## Cs5Rb19Te12 [P-62m], neutral Te vacancy, Te-rich
ML-r2SCAN+rVV10 results
defect formation energy: 3.89 eV

## Fm-3m PrH2(111) on Fm-3m RbF(100)
ML-r2SCAN+rVV10 with HSE06 band edges results
remark: this method failed a lab check; 4f levels left out
Schottky barrier Φ_n: 0.71 eV

## tetragonal Cd2SnSiP4 [I-4], Sb_Sn defect
ML-HSE06 results
remark: further charges may be stable
(+1/0) donor level above the valence band: 1.51 eV

## triclinic Ag3HgRu4O12 (010) surface [P1]
ML-r2SCAN results
surface energy per unit area: 0.85 J m-2

## Mo(111)/SnS monolayer
ML-r2SCAN+rVV10 results
energy per unit area to separate the interface into unrelaxed slabs: 3.86 J m-2

## Te-Ge-As glass (37 at.% Ge and 14 at.% As, balance Te)
ML-HSE06 results
remark: a learned potential made the glass
estimated E_g excluding tail states: 1.26 eV

## titanium silicon scandium oxide glass (Si/(Ti+Si+Sc) = 0.36, Sc/(Ti+Si+Sc) = 0.26)
ML-r2SCAN results
remark: a learned potential made the glass
form. energy: -3.12 eV atom⁻¹

## TaNi3(100)/RhF3(01-12)
ML-r2SCAN+rVV10 results
remark: this method failed a lab check
work of interfacial separation: 2.66 J m-2